Estimates from a network trained on simulations for materials that may not exist (not calculations)

[ML-r²SCAN] BaSb on an a-HfSiO4 substrate (remark: a learned potential made the glass): work of separation W_sep without relaxation = 1.46 J/m^2
[ML-r²SCAN] Zr3Ir on amorphous ZrO2 with 7 O/nm² between them (remark: a learned potential made the glass): work of separation W_sep without relaxation = 3.60 J/m^2
[ML-r²SCAN] crystalline AlOs on an a-HfO2 substrate, with 2 interfacial O atoms per nm² (remark: a learned potential made the glass): work of separation W_sep without relaxation = 2.91 J/m^2
[ML-r²SCAN] Si3Pt on an a-HfSiO4 substrate (remark: a learned potential made the glass): work of separation W_sep without relaxation = 1.28 J/m^2
[ML-r²SCAN] MoTl on amorphous ZrO2 with 4.5 O/nm² between them (remark: a learned potential made the glass): work of separation W_sep without relaxation = 2.00 J/m^2
[ML-r²SCAN] CrZr on amorphous Al2O3 (remark: a learned potential made the glass): work of separation W_sep without relaxation = 3.34 J/m^2
[ML-r²SCAN] WSi3 on amorphous ZrO2 (remark: a learned potential made the glass): work of separation W_sep without relaxation = 1.78 J/m^2
[ML-r²SCAN] crystalline Ir3W on amorphous HfO2 with 7 O/nm² between them (remark: a learned potential made the glass): work of separation W_sep without relaxation = 2.24 J/m^2
[ML-r²SCAN] Ag3Mo on amorphous Al2O3 (remark: a learned potential made the glass): work of separation W_sep without relaxation = 0.63 J/m^2
[ML-r²SCAN] largely disordered Ni3Hf on an a-SiO2 substrate (remark: a learned potential made the glass): work of separation W_sep without relaxation = 2.45 J/m^2
[ML-r²SCAN] TiRu on an a-Al2O3 substrate, with 7 interfacial O atoms per nm² (remark: a learned potential made the glass): work of separation W_sep without relaxation = 2.89 J/m^2
[ML-r²SCAN] Lu3Y on an a-SiO2 substrate (remark: a learned potential made the glass): work of separation W_sep without relaxation = 3.82 J/m^2
[ML-r²SCAN] Be3Ba on an a-HfSiO4 substrate (remark: a learned potential made the glass): work of separation W_sep without relaxation = 2.06 J/m^2
[ML-r²SCAN] Re3Be on an a-ZrO2 substrate (remark: a learned potential made the glass): work of separation W_sep without relaxation = 3.07 J/m^2
[ML-r²SCAN] Ca3W on amorphous ZrO2 (remark: a learned potential made the glass): work of separation W_sep without relaxation = 3.43 J/m^2
[ML-r²SCAN] crystalline ScZrN2 on amorphous Al2O3 (remark: a learned potential made the glass): work of separation W_sep without relaxation = 1.65 J/m^2
[ML-r²SCAN] Al on an a-SiO2 substrate (remark: a learned potential made the glass): work of separation W_sep without relaxation = 0.86 J/m^2
[ML-r²SCAN] Pd3Y on amorphous Al2O3 (remark: a learned potential made the glass): work of separation W_sep without relaxation = 1.91 J/m^2
[ML-r²SCAN] Sr3Nb on an a-HfSiO4 substrate (remark: a learned potential made the glass): work of separation W_sep without relaxation = 2.68 J/m^2
[ML-r²SCAN] Sn3Pt on an a-ZrO2 substrate (remark: a learned potential made the glass): work of separation W_sep without relaxation = 0.45 J/m^2
[ML-r²SCAN] Hf3Zr on amorphous Al2O3 with 2 O/nm² between them (remark: a learned potential made the glass): work of separation W_sep without relaxation = 3.38 J/m^2
[ML-r²SCAN] GaV on amorphous SiO2 (remark: a learned potential made the glass): work of separation W_sep without relaxation = 0.19 J/m^2
[ML-r²SCAN] crystalline Al3V on an a-Al2O3 substrate, with 2 interfacial O atoms per nm² (remark: a learned potential made the glass): work of separation W_sep without relaxation = 1.67 J/m^2
[ML-r²SCAN] VSc on an a-Al2O3 substrate, with 2 interfacial O atoms per nm² (remark: a learned potential made the glass): work of separation W_sep without relaxation = 3.81 J/m^2